Estimates from a network trained on simulations for known or invented materials:

When LiMnHfSe$_{4}$ [Imma] is calculated with ML-r2SCAN, the shear modulus is 16.9 GPa.

We ran ML-r2SCAN on Co2Si on AlN(10-10) and found that its interfacial energy is 2.66 J m⁻².

When NiAl(110) on MgWO4(010) (wolframite structure) is calculated with ML-r²SCAN+rVV10 with HSE06 band edges, the Schottky barrier height for electrons is 0.63 eV.

When trigonal SiTe$_{2}$(0001) on a tetragonal SrO$_{2}$(001) substrate is calculated with ML-r²SCAN+rVV10 with HSE06 band edges (remark: this method failed a lab check), the Schottky barrier height for electrons is 3.41 eV.

When crystalline MoC/a-ZrO$_{2}$, with 2 O/nm² at the interface is calculated with ML-r2SCAN (remark: a learned potential made the glass), the unrelaxed work of separation is 3.08 J m⁻².

When Sc$_{3}$NbRu$_{4}$ [I4/mmm] is calculated with ML-r2SCAN, the bulk modulus B is 180 GPa.

We ran an ML model of a learned potential on amorphous BaO–Al$_{2}$O$_{3}$–SiO$_{2}$ (52.4 mol% BaO, 19 mol% Al$_{2}$O$_{3}$, 28.6 mol% SiO$_{2}$) and found that its mass density (ρ) is 3.95 g/cc.

We ran ML-r2SCAN on Cr$_{3}$Pt$_{4}$ [P$\bar{4}$3m] and found that its resistivity ρ at 300 K is 59 μΩ-cm.

We ran an ML model of a learned potential on amorphous Si90Sc7La3 oxynitride with 11% N and found that its mass density (ρ) is 2.52 g/cc.

We ran ML-r2SCAN on Ta$_{3}$Sn/a-ZrO$_{2}$ (remark: a learned potential made the glass) and found that its unrelaxed work of separation is 1.44 J m⁻².

When amorphous Si$_{0.69}$Al$_{0.18}$Sc$_{0.13}$O$_{1.19}$N$_{0.44}$ is calculated with ML-r2SCAN (remark: a learned potential made the glass), the formation energy E$_{f}$ is -2.47 eV/atom.

When a Nb$_{2}$Se/Si(001) Schottky junction, with interfacial Ga is calculated with ML-r²SCAN with HSE06 band edges (remark: this method failed a lab check), the Schottky barrier height for electrons is 0.49 eV.

When Lu$_{3}$Zr$_{2}$Bi$_{3}$ [P6$_{3}$/mcm] is calculated with ML-r²SCAN+rVV10, the shear modulus is 42.3 GPa.

We ran ML-HSE06+SOC on the Al$_{0.125}$Ga$_{0.875}$As–AlAs heterointerface on a (001) GaP substrate (remark: this method failed a lab check) and found that its conduction band offset of AlAs with respect to Al$_{0.125}$Ga$_{0.875}$As is -0.47 eV.

When TiN(001) on LiAlO2(100) (γ-LiAlO2 structure) is calculated with ML-r²SCAN+rVV10 with HSE06 band edges, the Schottky barrier height for electrons is 1.45 eV.

We ran ML-r²SCAN+rVV10 on a film of cubic ScPt(111) on cubic SiGe(110) (remark: this method failed a lab check) and found that its W$_{sep}$ is 2.73 J m⁻².

We ran ML-HSE06 on V on Al's site in Al2O3 [R-3c] (remark: further charges may be stable) and found that its charge-state transition level (0/1+) referenced to the VBM is 2.65 eV.

We ran ML-r²SCAN+rVV10 on the (110) surface of CdZn3S4 [P-43m] (from the bulk band edges) and found that its ionization potential (IP) is 6.31 eV.

When In0.5625Ga0.4375As/AlAs on InAs(001) is calculated with ML-HSE06+SOC (remark: this method failed a lab check), the conduction band offset of AlAs with respect to In$_{0.5625}$Ga$_{0.4375}$As is 0.73 eV.

We ran an ML model of a dielectric-dependent hybrid+SOC on AgNbO3/LaAl0.5Sc0.5O3 on NaNbO3(001) (remark: this method failed a lab check) and found that its conduction band offset of LaAl$_{0.5}$Sc$_{0.5}$O$_{3}$ with respect to AgNbO$_{3}$ is 3.25 eV.

When Cs$_{2}$CoO$_{3}$ [Cmcm] is calculated with ML-HSE06, the ε$_{inf}$ is 3.64.

We ran ML-r²SCAN+rVV10 on a neutral Mn vacancy (V$_{Mn}$) in CaMnHf$_{2}$Se$_{6}$ [Cmc2$_{1}$] (Mn-rich growth conditions) and found that its formation enthalpy is 2.26 eV.

When BeZnIn$_{6}$Se$_{11}$ [P$\bar{1}$] is calculated with ML-r2SCAN, the r2SCAN-calculated ε$_{inf}$ is 7.44.

When Y4ZrO8 [C2/m] is calculated with ML-r2SCAN, the directionally averaged lattice thermal conductivity κ$_{l}$ at 300 K for a monoisotopic composition (Peierls–Boltzmann equation, r2SCAN) is 7.6 W/m·K.